Surrogate-model predictions

ML-predicted HSE06 predicts that a complex of Na replacing a Si atom and a Be interstitial in hafnon, HfSiO4 has a pair binding energy at total charge +2 of 1.22 eV.
estimated HSE06 predicts that the Al-on-Si substitution immediately neighbouring the Cu-on-Zr substitution in zircon-type ZrSiO4 has a binding energy evaluated at mid-gap of -0.3 eV.
ML-estimated HSE06 gives the B_Hf-Mg_Hf complex in monoclinic HfO2 (P21/c) a E_B (neutral) of 1.37 eV.
ML-HSE06 gives a complex of a single P atom replacing Zr and W at a site normally held by Hf at nearest-neighbour separation in Hf0.5Zr0.5O2 in hafnia's polar orthorhombic form, with Hf and Zr in alternate (001) planes a neutral complex dissociation energy of 0.5 eV.
surrogate HSE06 gives Ti on the W sublattice as a nearest neighbour of Cl occupying one Se site in bulk 2H-WSe2 an energy released by the reaction Cl_Se(+1) + Ti_W(-2) → Cl_Se–Ti_W(-1) of 1.4 eV.
ML-predicted HSE06 gives the Zn_C-C_i complex in 4H-SiC a E_B (neutral) of 3.51 eV.
estimated HSE06 predicts that the B_Ti-W_Ti pair in rutile TiO2 has a binding energy with pair and constituents neutral of 2.84 eV.
ML-estimated HSE06 gives As on N's site next to F on N's site in wurtzite GaN a fixed-charge binding energy for As_N(0) + F_N(+2) → As_N–F_N(+2) of 0.21 eV.
ML-predicted HSE06 gives the Cu_i-Fe_i complex in zinc-blende SiGe (F-43m) (an ordered alloy) a complex binding energy with E_F at the valence band's top of -0.01 eV.
ML-HSE06 gives a single O interstitial as a nearest neighbour of one Cu atom in place of a host Si atom in α-quartz SiO2 a fixed-charge binding energy for Cu_Si(-3) + O_i(-2) → Cu_Si–O_i(-5) of -2.74 eV.
surrogate HSE06 gives the Fe_Ga-Si_Ga pair in beta-Ga2O3 (C2/m) a binding energy (positive if they attract) (Fe_Ga(+1) + Si_Ga(+1) → Fe_Ga–Si_Ga(+2)) of -0.23 eV.
estimated HSE06 predicts that Ba at a site normally held by In as a nearest neighbour of Cl at an interstitial site in cubic In2O3 has a binding energy (positive if they attract) (between neutral defects) of 2.57 eV.
ML-HSE06 predicts that a complex of substitutional Ge on the In sublattice and Sb replacing an In atom in zinc-blende InP has an energy gain upon Ge_In(+1) + Sb_In(+1) + e⁻ → Ge_In–Sb_In(+1) of -0.11 eV.
ML-estimated HSE06 predicts that the Ca_Al-O_i complex in alpha-Al2O3 (R-3c) has a binding energy at E_F = mid-gap of 0.65 eV.
ML-predicted HSE06 predicts that a Te_O substitution next to interstitial lithium in monoclinic ZrO2 has a fixed-charge binding energy for Te_O(+6) + Li_i(+1) → Te_O–Li_i(+7) of -0.58 eV.
ML-HSE06 gives Cd occupying one Sr site and Mo occupying one Sr site on neighbouring sites in tetragonal SrTiO3 a binding energy of the complex formed via Cd_Sr(0) + Mo_Sr(+4) → Cd_Sr–Mo_Sr(+4) of 0.19 eV.
surrogate HSE06 gives an interstitial Mn atom in the first coordination shell of a single N atom replacing Si in diamond cubic Si (Fd-3m) an energy released by the reaction N_Si(0) + Mn_i(+1) → N_Si–Mn_i(+1) of 1.86 eV.
ML-HSE06 predicts that the nearest-neighbour configuration of a single Be interstitial and a single C atom replacing N in β-Si3N4 has a binding energy of the complex formed via C_N(-1) + Be_i(0) → C_N–Be_i(-1) of 0.43 eV.
surrogate HSE06 predicts that In substituting for Ga and Y on the Ga sublattice on neighbouring sites in cubic GaAs has a binding energy (positive if they attract) (In_Ga(0) + Y_Ga(0) → In_Ga–Y_Ga(0)) of -0.03 eV.
ML-predicted HSE06 predicts that Y at a site normally held by Be and a single F atom replacing O side by side in wurtzite BeO has a binding energy evaluated at the valence band's top of -0.38 eV.
surrogate HSE06 gives Co at an interstitial site paired with one Cl atom in place of a host O atom at nearest-neighbour distance in wurtzite ZnO a binding energy (positive if they attract) (Cl_O(+1) + Co_i(+2) → Cl_O–Co_i(+3)) of -1.2 eV.
ML-HSE06 predicts that La substituting for B beside In substituting for B in c-BN has a binding energy with pair and constituents neutral of -0.05 eV.
ML-HSE06 predicts that Lu substituting for Mo paired with Lu in place of one Mo atom in 2H-MoS2 (P63/mmc) has a reaction energy gain for Lu_Mo(-1) + Lu_Mo(-1) → Lu_Mo–Lu_Mo(-2) of -0.46 eV.
ML-estimated HSE06 predicts that a single Ca atom replacing Ga with Al at a site normally held by Ga as its nearest neighbour in zinc-blende GaP (F-43m) has a binding energy (positive if they attract) (Fermi level at the conduction band's bottom) of 0.02 eV.
estimated HSE06 predicts that a complex of substitutional Mn on the Al site and Ca at a site normally held by Al at nearest-neighbour separation in 2H-AlN has a binding energy in the neutral charge state of 1.13 eV.
ML-HSE06 gives the 1NN complex of a single N interstitial with substitutional Lu on the B site in cubic BAs (F-43m) a binding energy (positive if they attract) (Lu_B(0) + N_i(-1) → Lu_B–N_i(-1)) of 0.39 eV.
ML-estimated HSE06 predicts that Y substituting for Ga and Fe substituting for Zn side by side in InGaZnO4 (P2/m) (an ordered alloy) has a binding energy (positive if they attract) (between neutral defects) of 0.13 eV.
estimated HSE06 predicts that a complex of Y at a La site and a V_O vacancy in rhombohedral LaAlO3 (R-3c) has a binding energy (positive if they attract) (Y_La(0) + v_O(+2) → Y_La–v_O(+2)) of 0.12 eV.
ML-predicted HSE06 gives a nearest-neighbor pair of substitutional Te on the S sublattice and C on the W site in 2H-WS2 (P63/mmc) a binding energy of the 0 complex of 0.71 eV.
estimated HSE06 predicts that the Li_i defect paired with a single Nb atom replacing Al at nearest-neighbour distance in zinc-blende AlAs has a fixed-charge binding energy (q = 0) of 0.66 eV.
estimated HSE06 gives substitutional C on the O sublattice paired with Cd substituting for Ge in rutile GeO2 (P42/mnm) a binding energy of the neutral pair of 4.07 eV.